Properties predicted by machine learning for real and hypothetical materials (not calculations).

amorphous Al0.8Ca0.2O1.02N0.25 on GaN was studied in ML-r2SCAN with hybrid band edges (remark: a learned potential made the glass; this method failed a lab check), where its electron barrier equals 1.96 eV. the Si/amorphous Sn0.6Dy0.4O1.8 interface was studied in ML-r2SCAN with hybrid band edges (remark: a learned potential made the glass; this method failed a lab check; 4f levels left out), where its electron barrier equals -0.41 eV. Within ML-r2SCAN with hybrid band edges, the GaN/amorphous Ga0.6Al0.4O1.5 interface (remark: a learned potential made the glass; this method failed a lab check) is found to have an electron barrier of 1.08 eV. Within ML-r2SCAN with hybrid band edges, amorphous Y0.7Nd0.3O1.5 on GaN (remark: a learned potential made the glass; this method failed a lab check; 4f levels left out) is found to have an electron barrier of 1.38 eV. Within ML-r2SCAN with hybrid band edges, the Si/amorphous Al0.6Sc0.4O1.5 interface (remark: a learned potential made the glass; this method failed a lab check) is found to have an electron barrier of 1.69 eV. Within ML-r2SCAN with hybrid band edges, amorphous Tb0.7Hf0.3O1.65 on GaN (remark: a learned potential made the glass; this method failed a lab check; 4f levels left out) is found to have an electron barrier of 1.53 eV. Within ML-r2SCAN with hybrid band edges, the 4H-SiC/amorphous PYO4 interface (remark: a learned potential made the glass; this method failed a lab check) is found to have an electron barrier of 2.56 eV. the GaN/amorphous La0.8P0.2O1.7 interface was studied in ML-r2SCAN with hybrid band edges (remark: a learned potential made the glass; this method failed a lab check), where its electron barrier equals 2.36 eV. amorphous Ti0.9Y0.1O1.95 on 4H-SiC was studied in ML-r2SCAN with hybrid band edges (remark: a learned potential made the glass; this method failed a lab check), where its electron barrier equals -0.43 eV. the 4H-SiC/amorphous Lu0.7Si0.3O1.65 interface was studied in ML-r2SCAN with hybrid band edges (remark: a learned potential made the glass; this method failed a lab check), where its electron barrier equals 1.02 eV. the InGaSb2/amorphous HfSiO4 interface was studied in ML-r2SCAN with hybrid band edges (remark: a learned potential made the glass; this method failed a lab check), where its electron barrier equals 3.69 eV. Within ML-r2SCAN with hybrid band edges, the Si/amorphous Sc0.6Mg0.4O1.3 interface (remark: a learned potential made the glass; this method failed a lab check) is found to have an electron barrier of 1.71 eV. Within ML-r2SCAN with hybrid band edges, the 4H-SiC/amorphous Al0.7Hf0.3Te1.65 interface (remark: a learned potential made the glass; this method failed a lab check) is found to have an electron barrier of 0.57 eV. Within ML-r2SCAN with hybrid band edges, amorphous Al2Zn2O5 on Ge (remark: a learned potential made the glass; this method failed a lab check) is found to have an electron barrier of 1.40 eV. Within ML-r2SCAN with hybrid band edges, the GaN/amorphous La0.8Hf0.2O1.6 interface (remark: a learned potential made the glass; this method failed a lab check) is found to have an electron barrier of 1.79 eV. the 3C-SiC/amorphous Ta0.7Y0.3O2.2 interface was studied in ML-r2SCAN with hybrid band edges (remark: a learned potential made the glass; this method failed a lab check), where its electron barrier equals 1.70 eV. amorphous Si0.6Ca0.4O1.6 on monolayer WS2 was studied in ML-r2SCAN with hybrid band edges (remark: a learned potential made the glass; this method failed a lab check), where its electron barrier equals 2.75 eV. Within ML-r2SCAN with hybrid band edges, the Si/amorphous CaZrN3 interface (remark: a learned potential made the glass; this method failed a lab check) is found to have an electron barrier of 0.36 eV. Within ML-r2SCAN with hybrid band edges, the 4H-SiC/amorphous Hf0.9Si0.1O2 interface (remark: a learned potential made the glass; this method failed a lab check) is found to have an electron barrier of 1.08 eV. the GaN/amorphous Zn0.6Ga0.4O1.2 interface was studied in ML-r2SCAN with hybrid band edges (remark: a learned potential made the glass; this method failed a lab check), where its electron barrier equals -0.14 eV. Within ML-r2SCAN with hybrid band edges, the GaN/amorphous Ga0.6Sn0.4O1.7 interface (remark: a learned potential made the glass; this method failed a lab check) is found to have an electron barrier of -0.66 eV. Within ML-r2SCAN with hybrid band edges, amorphous Lu0.8Ba0.2O1.4 on GaSb (remark: a learned potential made the glass; this method failed a lab check) is found to have an electron barrier of 2.11 eV. the GaP/amorphous Hf0.6Zr0.4O2 interface was studied in ML-r2SCAN with hybrid band edges, after melting in r2SCAN (remark: this method failed a lab check), where its electron barrier equals 1.26 eV. amorphous Si0.9Ga0.1O0.43N1.01 on GaN was studied in ML-r2SCAN with hybrid band edges (remark: a learned potential made the glass; this method failed a lab check), where its electron barrier equals 2.36 eV.